Approximate values from a learned model for known or invented materials

formula & theory & remark & φ$_{Bn}$ [eV] \\
\hline
Ge(001) covered by RhGe & ML-r2SCAN with HSE06 band edges & this method failed a lab check & 0.7 \\
Si(001) covered by ZrIr$_2$, with segregated Ga & ML-r2SCAN with HSE06 band edges & this method failed a lab check & 0.5 \\
ZnS(110) covered by ReB$_2$ & ML-r2SCAN with HSE06 band edges & this method failed a lab check & 1.2 \\
GaAs(001) covered by LaPd$_3$ & ML-r2SCAN with HSE06 band edges & this method failed a lab check & 0.6 \\
Co2Si on AlGaN2(0001) & ML-r2SCAN with HSE06 band edges & this method failed a lab check & 1.8 \\
H-terminated diamond(111) covered by NbCrN & ML-r2SCAN with HSE06 band edges & this method failed a lab check & 4.4 \\
Si(111) covered by Ti$_5$Ge$_3$, with segregated Pt & ML-r2SCAN with HSE06 band edges & this method failed a lab check & 0.5 \\
AlGaN$_2$(000-1) covered by ZrOs$_2$ & ML-r2SCAN with HSE06 band edges & this method failed a lab check & 1.4 \\
BAs(001) covered by TaNi$_3$ & ML-r2SCAN with HSE06 band edges & this method failed a lab check & 1.4 \\
3C-SiC(110) covered by Ti$_3$Au & ML-r2SCAN with HSE06 band edges & this method failed a lab check & 0.3 \\
3C-SiC(110) covered by BePd & ML-r2SCAN with HSE06 band edges & this method failed a lab check & 0.7 \\
4H-SiC(0001) covered by Mg$_3$La & ML-r2SCAN with HSE06 band edges & this method failed a lab check & 1.1 \\